Every entry in this file is a machine-learned estimate of what the listed functional would return, not a calculated or measured result. Some random noise has been added.

The surrogate HSE06 data give the total complex binding energy (summed formation energies of the neutral constituents minus that of the neutral cluster) for the Zn2P2V cluster in silicon as 7.12 eV.
The surrogate HSE06 number for the defect-pair binding energy (all species neutral, positive for attraction) of substitutional Pt on the Si site and a single Cu interstitial side by side in SiGe (F-43m) is about 1.79 eV.
With the surrogate HSE06 functional, the association energy (energy released on pairing, with all species neutral) for a pair of adjacent defects in SiGe, ordered as zinc blende (the real alloy is random) comprising the Al-on-Si substitution and Au at an interstitial site works out to 1.0 eV.
For a complex of an interstitial Ru atom and interstitial S at nearest-neighbour separation in SiGe (F-43m), the binding energy (separated minus paired, all defects neutral) at the surrogate HSE06 level of theory is 0.6 eV.
For the pair stabilization energy (energy saved by combining two neutral defects into a neutral complex) of the 1NN complex of the Pt-on-Ge substitution with Ta substituting for Si in SiGe, surrogate HSE06 yields about 1.5 eV.
The short answer is that the surrogate HSE06 binding energy (cost of moving the two defects far apart, all species neutral) for a pair of adjacent defects in SiGe, ordered as zinc blende (the real alloy is random) comprising W on the Si sublattice and one Li atom in place of a host Si atom is 0.64 eV.
Surrogate HSE06 predicts the interstitial trapping energy for germanium containing the Li_i defect attached to a vacancy whose nearest neighbours include one Te (remark: all defects neutral) to be 1.9 eV.
Result for the B2Se2V cluster in Ge (Fd-3m) (remark: all defects neutral), surrogate HSE06 level, total vacancy-dopant binding energy: about 4.9 eV.
